# Approximate values from a learned model for possibly hypothetical materials

With ML-r²SCAN, we obtain for osmium in nickel at 550 K a grain boundary segregation free energy of -0.2 eV. Calculations on amorphous Si48Al46La6 oxynitride with 16% N with ML-r²SCAN (remark: a learned potential made the glass) yield a predicted band gap E$_g$ including band-tail states of 3.5 eV. Calculations on non-crystalline aluminum silicon titanium phosphorus oxide (Si/(Al+Si+Ti+P) = 0.34, Ti/(Al+Si+Ti+P) = 0.18, P/(Al+Si+Ti+P) = 0.07) with ML-r2SCAN+rVV10 (remark: a learned potential made the glass) yield an elastic modulus (E) of 89 GPa. Calculations on F$_\text{O}$ in HoBiO$_3$ (space group R3c, no. 161) (under the most favorable growth conditions for the defect) with ML-r2SCAN with HSE06 band edges (remark: further charges may be stable) yield a formation energy with the Fermi level at midgap of 0.3 eV. With ML-r2SCAN+rVV10 with HSE06 band edges, we obtain for hexagonal K$_3$Sb(0001)/rhombohedral CrGeTe$_3$(0001) an E$_v$(K$_3$Sb) - E$_v$(CrGeTe$_3$) of 0.3 eV. With ML-r²SCAN, we obtain for GeRu$_2$O$_6$ (space group Immm, no. 71) an ε$_s$ of 22. Calculations on the D03 Fe$_3$Si(100)/tetragonal BaTiO$_3$(100) interface with ML-r2SCAN+rVV10 with HSE06 band edges (remark: this method failed a lab check) yield an electron barrier height of 0.5 eV. With ML-r²SCAN, we obtain for Sr$_2$Mg$_5$Zn$_2$WO$_{12}$ (space group P-1, no. 2) a formation enthalpy of -2.6 eV/atom. With ML-r2SCAN+rVV10 with HSE06 band edges, we obtain for the orthorhombic PtSi(100)/quartz-type AlAsO$_4$(0001) interface (remark: this method failed a lab check) an electron barrier height of 1.3 eV. Calculations on Ca$_2$AuAs (space group P2$_1$/m, no. 11) with ML-HSE06 yield an ε$_s$ of 24. Calculations on antiperovskite Ti$_3$AlC(110) on orthorhombic perovskite CaMnO$_3$(010) with ML-r2SCAN+rVV10 (remark: this method failed a lab check) yield an ideal work of separation of 6.2 J/m^2. With an ML model of a dielectric-dependent hybrid + SOC, we obtain for the β-Al$_{0.5}$In$_{0.25}$Ga$_{1.25}$O$_3$/β-(Al$_x$Ga$_{1-x}$)$_2$O$_3$ (x = 0.375) interface, (001) orientation, at the in-plane lattice constant of β-Al$_{0.5}$Ga$_{1.5}$O$_3$ (remark: this method failed a lab check) an E$_v$(β-Al$_{0.5}$In$_{0.25}$Ga$_{1.25}$O$_3$) - E$_v$(β-Al$_{0.75}$Ga$_{1.25}$O$_3$) of 0.1 eV. Calculations on Ba$_2$CaSe$_3$ (112) (space group Cmcm, no. 63) with ML-r2SCAN+rVV10 yield an E$_{surf}$ of 0.5 J/m^2. With ML-r²SCAN, we obtain for paired Si-on-F and F-on-Si antisites in FSi$_2$ (space group P2$_1$/c, no. 14) (charge: 0) a swap energy ΔE$_{swap}$ for two nearby atoms of 3.0 eV. Calculations on Hf$_2$NbBi (221) (space group P4$_2$/mmc, no. 131) with ML-r²SCAN yield an E$_{surf}$ of 1.4 J/m^2. Calculations on BaNiSn (space group Pnma, no. 62) with ML-r²SCAN (remark: without LO-TO splitting) yield a highest-frequency Γ mode without LO–TO splitting of 214 1/cm. Calculations on ML GaTe on a Tl(10-10) electrode with ML-r2SCAN+rVV10 yield an energy per unit area to separate the interface into unrelaxed slabs of 0.3 J/m^2. Calculations on the cubic AuZn(100)/rhombohedral AgScO$_2$(01-12) interface with ML-r2SCAN+rVV10 with HSE06 band edges (remark: this method failed a lab check) yield an electron barrier height of 1.1 eV. Calculations on the Nb(110)/Ta$_2$O$_5$(110) interface with ML-r2SCAN+rVV10 with HSE06 band edges yield an electron barrier height of 0.7 eV. Calculations on B$_6$H$_{12}$PN$_3$ (space group C2, no. 5) with ML-r2SCAN+rVV10 yield a formation enthalpy of -0.2 eV/atom. With ML-r²SCAN, we obtain for Zr$_5$Au$_2$ (111) (space group C2/c, no. 15) an E$_{surf}$ of 1.8 J/m^2. With ML-r²SCAN, we obtain for Y$_3$AlN$_2$ (10-10) (space group P6$_3$/mmc, no. 194) an E$_{surf}$ of 1.1 J/m^2. With ML-r²SCAN, we obtain for the (001) surface of Na2CaMg(PO4)2 (space group C2/c) an E$_{surf}$ of 0.8 J/m^2. Calculations on KCu$_3$F$_9$ (space group P6/mmm, no. 191) with ML-r²SCAN yield a formation enthalpy of -1.9 eV/atom.